Q: What does ML-r2SCAN+rVV10 give for ZrInBa₂Se₅ (Cmc2₁)?
A: The elastic modulus (E) is 58 GPa.

Task: estimate the ML-r²SCAN result for Pt₂Ni₅Zn₃Hf₆ (P1).
Answer: elastic modulus (E) 154 GPa

Task: estimate the ML-r2SCAN+rVV10 result for Bi₆Tm₉Sr₂As₆ (Pnnn).
Answer: elastic modulus (E) 89 GPa

Task: estimate the ML-r2SCAN+U result for ordered Hg₀.₀₆₂₅Mg₀.₈₇₅Zn₀.₀₆₂₅S (Pmmm).
Answer: elastic modulus (E) 128 GPa